Predictions of a model fitted to DFT for possibly hypothetical materials.

ML-r2SCAN run on CaLaGdIn2O7 (space group P-1) finished: electronic permittivity by r2SCAN = 4.27
ML-HSE06 run on Ba3TiMo2O9 (space group C2, monoclinic) finished: estimated band gap = 1.00 eV